{"compound": "Sm2Ni2Ir intermetallic", "space_group": "#71", "method": "ML-r2SCAN+rVV10", "shear modulus μ [GPa]": 32}
{"compound": "NiAl2GeO6", "space_group": "R3", "system": "at 300 K", "method": "ML-r2SCAN+U", "phonon thermal conductivity of the isotopically pure crystal [W/(m K)]": 20}
{"compound": "Mg2Ni2Nb2O9", "space_group": "P-3c1", "system": "at 300 K", "method": "ML-r2SCAN+U", "phonon thermal conductivity of the isotopically pure crystal [W/(m K)]": 7}
{"compound": "TiSiO4", "space_group": "#88", "system": "titanium hopping between interstitial positions, ion charge: 4, path: the easiest", "method": "ML-r2SCAN on a learned potential's paths", "activation barrier for hopping [eV]": 2.0}
{"compound": "YMg15 intermetallic", "space_group": "#187", "method": "ML-DFT-r2SCAN", "estimated band-gap energy [eV]": 0.0}
{"compound": "C12H8IN3OS", "space_group": "#2", "method": "ML-r2SCAN+rVV10", "electron band mass [m_0]": 6}
{"compound": "Ga6Ge9Pb5", "space_group": "#174", "method": "ML-DFT-PBEsol", "electrical resistivity at 300 K [μΩ·cm]": 62}
{"compound": "yttrium magnesium sulfide (Y4MgS9)", "space_group": "#13", "method": "ML-DFT-HSE06", "estimated band-gap energy [eV]": 1.6}
{"compound": "aluminum tantalum nitride (AlTa2N2)", "space_group": "#156", "method": "ML-DFT-r2SCAN", "estimated band-gap energy [eV]": 0.0}
{"compound": "MoScAu intermetallic", "space_group": "#12", "method": "ML-DFT-r2SCAN", "plasma energy [eV]": 3.7}
{"compound": "Sr2CaIn2Bi4 intermetallic", "space_group": "#12", "method": "ML-r2SCAN+rVV10", "shear modulus μ [GPa]": 13}
{"compound": "Ba2YCu3O6", "space_group": "P4/mmm", "system": "Ba and Y on each other's sites, charge: 0", "method": "ML-DFT-r2SCAN", "antisite pair formation energy (nearby sites) [eV]": 2.1}
{"compound": "Ho2Ir2In intermetallic", "space_group": "#65", "method": "ML-r2SCAN+rVV10", "ΔHf [eV/atom]": -0.9}
{"compound": "lithium magnesium zinc phosphide (Li2MgZnP2)", "space_group": "#122", "system": "(001) surface, from the bulk band edges", "method": "ML-DFT-r2SCAN", "ionization potential (IP) [eV]": 4.0}
{"compound": "ScTeS3Br", "space_group": "C2/c", "method": "ML-DFT-HSE06", "high-frequency dielectric constant ε∞": 7.0}
{"compound": "MoO3 (100) [Pnma]/KLaTe2 (0001) [R-3m] heterojunction", "method": "ML-r2SCAN+rVV10 with HSE06 band edges", "hole barrier from MoO3 into KLaTe2 [eV]": -2.9}
{"compound": "α-Ta", "system": "single silver impurity atom", "method": "ML-DFT-r2SCAN", "enthalpy of solution from the pure element [eV]": 1.0}
{"compound": "amorphous 76SiO2-21ZnO-3MgO (mol%)", "method": "ML-r2SCAN+rVV10", "remark": "a learned potential made the glass", "modulus of elasticity [GPa]": 63}
{"compound": "BaAuSrSn2 intermetallic", "space_group": "#107", "method": "ML-DFT-r2SCAN", "bulk modulus K [GPa]": 41}
{"compound": "Zn2Sn2AsP3", "space_group": "C2", "system": "Pd on Sn's site", "method": "ML-r2SCAN with HSE06 band edges", "remark": "further charges may be stable", "donor level (+1/0) above Ev [eV]": 0.2}
{"compound": "NaIn2AsSe2", "space_group": "#119", "method": "ML-G0W0 with spin-orbit coupling", "estimated band-gap energy [eV]": 1.3}
{"compound": "Pt3Mg/a-HfO2, with 4.5 O/nm² at the interface", "method": "ML-DFT-r2SCAN", "remark": "a learned potential made the glass; this method failed a lab check", "effective work function (EWF) [eV]": 5.3}
{"compound": "YOF", "space_group": "P31", "method": "ML-r2SCAN and r2SCAN+rVV10", "ε(0)": 12}
{"compound": "amorphous Ge27As6S45Te22", "method": "ML-r2SCAN+D3", "remark": "a learned potential made the glass", "formation energy per atom [eV/atom]": -0.1}
{"compound": "Ni2WO4", "space_group": "Pnma", "system": "Ni migration by the interstitial mechanism, charge: 2, path: the easiest", "method": "ML-r2SCAN+U on a learned potential's paths", "activation barrier for hopping [eV]": 0.9}
{"compound": "Zn2Ga8Al3 intermetallic", "space_group": "#65", "system": "(041) surface", "method": "an ML model of the study of adsorption in HSE06+D4 (starting from r2SCAN's structures)", "CO adsorption energy (HSE06+D4) [eV]": -0.6}
{"compound": "Nb4AlC3 (0001) [P63/mmc]/TaMoN (001) [P4/nmm] stack", "method": "ML-r2SCAN+rVV10", "remark": "this method failed a lab check", "interface separation energy [J/m²]": 2.9}
{"compound": "BaTiO3/BaZrO3 on Ba0.5Pb0.5TiO3(001)", "method": "an ML model of a dielectric-dependent hybrid + spin-orbit coupling", "remark": "this method failed a lab check", "hole barrier from BaTiO3 into BaZrO3 [eV]": 0.7}
{"compound": "LaMoAs2P2N2", "space_group": "P1", "method": "ML-DFT-r2SCAN", "ΔHf [eV/atom]": -0.7}
{"compound": "rubidium lead chloride (Rb3PbCl5)", "space_group": "#62", "method": "ML-DFT-HSE06", "high-frequency dielectric constant ε∞": 2.8}
{"compound": "HfGe2O6", "space_group": "#15", "system": "substitutional vanadium impurity at the hafnium site", "method": "ML-DD-RSH-CAM", "remark": "further charges may be stable", "donor level (+1/0) above Ev [eV]": 2.5}
{"compound": "OsV on amorphous HfSiO4", "method": "ML-DFT-r2SCAN", "remark": "a learned potential made the glass", "unrelaxed W_sep [J/m²]": 1.9}